# Machine-learning estimates for materials that may not exist (not first-principles results)

Calculations on C<sub>16</sub>H<sub>20</sub>BrN (P2<sub>1</sub>) with ML-r2SCAN meta-GGA yield a static dielectric constant κ of 3.8.

Calculations on PtGe2 on Si(001), with segregated Ga with ML-r2SCAN meta-GGA yield an energy per unit interface area of 0.5 J m-2.

With ML-r2SCAN+rVV10 on a learned potential's paths, we obtain for interstitial tellurium diffusion in MgSb<sub>4</sub>Te<sub>3</sub>Se<sub>4</sub> (C222<sub>1</sub>) (path: the easiest) a migration barrier of 0.3 eV.

With ML-r2SCAN meta-GGA, we obtain for In<sub>3</sub>SbS<sub>2</sub> (P-3m1) a modulus of elasticity in shear of 27 GPa.